The numbers that follow are not calculations or measurements: all are machine-learned estimates of what the specified method would give. Some random noise has been added.

The ML-HSE06 number for the defect-defect binding energy of a complex of a substitutional Au atom and Y at a site normally held by Ge at nearest-neighbour separation in Ge (remark: all defects neutral) is about 1.6 eV.
Note on the Sb-on-Si substitution paired with O substituting for Ge at nearest-neighbour distance in SiGe, ordered as zinc blende (the real alloy is random) (remark: all defects neutral): pairwise binding energy with ML-HSE06 is 1.56 eV.
If ML-HSE06 is used for a monovacancy with one Zn substituted in its first shell in germanium after capturing interstitial Mn, the resulting interstitial binding energy (relative to the existing neutral cluster and a distant neutral interstitial, positive if bound) is about 2.8 eV.
ML-HSE06 binding energy (separated minus paired, all defects neutral) for a complex of a single Pd atom replacing Si and the Pd_Si substitutional defect at nearest-neighbour separation in SiGe: 0.6 eV.
